Estimates, from a fitted model

Each compound, then its ML-estimated bandgap [eV]
LiGa0.84In0.16Te2, 1.94
RbPbI2Br, 2.11
CaSiSb2, 0.87
ZnCu1.75P1.9As0.1, 1.21
Sb4Pb1.2Fe2.8O11, 1.63
Na5SiSe4(SeH) (space group C2/m), 2.89
Li0.1Zn0.8Ge1.2Ga0.9N3, 3.18
Cu6Se5NCl, 1.27
Cu0.9Cr1.1Se1.9, 0.63
Pt0.9215Co0.0485S2, 0.93
CaLuBrO2 (space group I4/mmm, tetragonal), 5.68
Nd4Re1.8N0.2O11, 1.84
Zn0.91Be0.09Se, 2.85
Ba0.96Sn0.04Ga2GeSe6, 2.32
CsSn0.54Pb0.46I3, 1.32
K4Ge3Se14, 1.97
Ho2NdTaS7, 1.40
Sm10S14O, 2.61
Sr3Ho6CoSe13, 1.56
In1.84La0.16O3, 3.70
CuInSe1.64S0.36 (space group I-42d, tetragonal), 1.01
Sr2YbBi2 (space group P-3m1, trigonal), 0.47
AgNiO3Y, 2.51
BaBe2P2, 1.17
K0.2Rb0.8Lu7Se11, 1.84
Pb0.95Co0.05TiO3, 3.42
CsSb0.9Pr0.1S2, 2.24
NaDyGa4Se8 (space group Fddd), 2.36
Al0.96Ga0.04In3N4, 1.81
sodium antimonite, 2.82
Pd0.8Rh0.2S2, 0.72
NdY3S6, 2.33